Approximate values from a learned model

Calculations on BaMg2IrGa (space group Cmcm) with ML-r2SCAN yield an optical absorption per unit volume of a small spherical particle in water between 700 and 1350 nm of 7.8 μm²/μm³. With ML-r2SCAN, we obtain for Zn3Ni2Pd9Pt4 (space group P4/mmm) an optical absorption per unit volume of a small spherical particle in water between 700 and 1350 nm of 3.3 μm²/μm³. Calculations on Ba2CaZn6 (space group P6/mmm) with ML-r2SCAN yield an optical absorption per unit volume of a small spherical particle in water between 700 and 1350 nm of 4.8 μm²/μm³. With ML-r2SCAN, we obtain for Hf3Ni4Si2 (space group P-62m) an optical absorption per unit volume of a small spherical particle in water between 700 and 1350 nm of 4.7 μm²/μm³. Calculations on Y2Cu2Ga3 (space group Cmcm) with ML-r2SCAN yield an optical absorption per unit volume of a small spherical particle in water between 700 and 1350 nm of 6.8 μm²/μm³. Calculations on SrMgAu2Ge (space group Imm2) with ML-r2SCAN yield an optical absorption per unit volume of a small spherical particle in water between 700 and 1350 nm of 8.0 μm²/μm³. Calculations on Ca2Ag2Ir3 (space group C2/m) with ML-r2SCAN yield an optical absorption per unit volume of a small spherical particle in water between 700 and 1350 nm of 4.8 μm²/μm³. Calculations on Mg3PtY3 (space group P63/mmc) with ML-r2SCAN yield an optical absorption per unit volume of a small spherical particle in water between 700 and 1350 nm of 5.6 μm²/μm³. With ML-r2SCAN, we obtain for NaRuO3 (space group Pmmm) an optical absorption per unit volume of a small spherical particle in water between 700 and 1350 nm of 6.9 μm²/μm³. With ML-r2SCAN, we obtain for IrGaAs (space group F-43m) an optical absorption per unit volume of a small spherical particle in water between 700 and 1350 nm of 7.2 μm²/μm³. Calculations on Y3Rh2Ga (space group P4/mmm) with ML-r2SCAN yield an optical absorption per unit volume of a small spherical particle in water between 700 and 1350 nm of 6.2 μm²/μm³. Calculations on Cu3AgTe2S2 (space group I-42m) with ML-r2SCAN yield an optical absorption per unit volume of a small spherical particle in water between 700 and 1350 nm of 5.7 μm²/μm³. Calculations on La4MgAl6In6 (space group P4/nmm) with ML-r2SCAN yield an optical absorption per unit volume of a small spherical particle in water between 700 and 1350 nm of 3.9 μm²/μm³. Calculations on CaRhSb (space group F-43m) with ML-r2SCAN yield an optical absorption per unit volume of a small spherical particle in water between 700 and 1350 nm of 12 μm²/μm³. Calculations on SrPd2Si (space group R-3m) with ML-r2SCAN yield an optical absorption per unit volume of a small spherical particle in water between 700 and 1350 nm of 4.2 μm²/μm³. With ML-r2SCAN, we obtain for Pd8Sb2Se (space group C2/m) an optical absorption per unit volume of a small spherical particle in water between 700 and 1350 nm of 5.8 μm²/μm³. With ML-r2SCAN, we obtain for Sr5Ti2ZnSn (space group C2/m) an optical absorption per unit volume of a small spherical particle in water between 700 and 1350 nm of 6.9 μm²/μm³. Calculations on Mg3TiRh4 (space group P4/mmm) with ML-r2SCAN yield an optical absorption per unit volume of a small spherical particle in water between 700 and 1350 nm of 6.0 μm²/μm³. Calculations on La3Cu4Ge4 (space group I4/m) with ML-r2SCAN yield an optical absorption per unit volume of a small spherical particle in water between 700 and 1350 nm of 5.5 μm²/μm³. Calculations on Sr12Y8In15Ir5 (space group P4/mmm) with ML-r2SCAN yield an optical absorption per unit volume of a small spherical particle in water between 700 and 1350 nm of 5.9 μm²/μm³. Calculations on Fe4ZnIn2 (space group P4/mmm) with ML-r2SCAN yield an optical absorption per unit volume of a small spherical particle in water between 700 and 1350 nm of 5.7 μm²/μm³. With ML-r2SCAN, we obtain for Pt2CuAu (space group P4mm) an optical absorption per unit volume of a small spherical particle in water between 700 and 1350 nm of 3.3 μm²/μm³. With ML-r2SCAN, we obtain for BaCa2MgSi (space group P4/mmm) an optical absorption per unit volume of a small spherical particle in water between 700 and 1350 nm of 8.0 μm²/μm³. With ML-r2SCAN, we obtain for Ti2GaSi (space group I4/m) an optical absorption per unit volume of a small spherical particle in water between 700 and 1350 nm of 5.2 μm²/μm³.